1. amorphous Bi62Cr38 oxide: ML-DFT-r2SCAN (remark: a learned potential made the glass) DC dielectric constant 23.4
2. NaSrCeF6 (space group P3): ML-r2SCAN+U estimated Eg 2.14 eV
3. orthorhombic Dy4C2GaSe (space group Pmm2, #25): ML-DFT-r2SCAN E_f -0.96 eV/atom
4. cubic Sr2N7I (space group P213, #198): ML-DFT-r2SCAN bulk elastic modulus 31.7 GPa
5. rhombohedral LuGa(BO3)2 (space group R-3, #148), (10-14) surface: ML-DFT-r2SCAN ionization potential (IP) 6.99 eV
6. amorphous In76W16Mg8 oxide: ML-r2SCAN+rVV10 (remark: a learned potential made the glass) E-modulus 96 GPa
7. monoclinic BiTe2Se6 (space group C2/m, #12), (001) surface: ML-DFT-r2SCAN E_vac − EF 5.58 eV
8. tetragonal CaMg2MnS4 (space group I4/mmm, #139): ML-DFT-r2SCAN effective hole mass 1.39 m_0
9. monoclinic V2Ru3Ir3 (space group Pm, #6): ML-DFT-r2SCAN E_f -0.37 eV/atom
10. H-terminated diamond (110) covered by Ti3Ga: ML-r2SCAN with HSE06 band edges (remark: this method failed a lab check) electron barrier height 4.91 eV
11. ML MoSSe (S side down) on a HfSiS electrode: ML-r2SCAN+rVV10 rigid work of separation 0.30 J m-2
12. NbMoO2 (space group Pmn21): ML-DFT-r2SCAN rigidity modulus 108 GPa
13. MgCd3Ga8Se16 (space group P-4m2): ML-DFT-r2SCAN ε_elec from r2SCAN 6.76
14. InP0.6875As0.3125–AlSb0.6875P0.3125 heterointerface on GaSb(001): ML-HSE06 + spin-orbit coupling (remark: this method failed a lab check) valence band offset Ev(InAs0.3125P0.6875) − Ev(AlP0.3125Sb0.6875) -0.25 eV
15. amorphous Ga86Sn14 oxide: ML-DFT-r2SCAN (remark: a learned potential made the glass) DC dielectric constant 11.9
16. tetragonal Cu2PtGa (space group P4/mmm, #123), (101) surface: ML-DFT-r2SCAN surface formation energy 1.45 J m-2